Output of a DFT surrogate for known or invented materials

[ML-r2SCAN meta-GGA] In6Al29P36H3 (P3m1): predicted energy band gap = 1.7 eV
[ML-r2SCAN with HSE06's shift] melt-quenched amorphous AlBaOx (Al:Ba = 65:35) (remark: a learned potential made the glass; this method failed a lab check): predicted optical band gap (Tauc) = 5.2 eV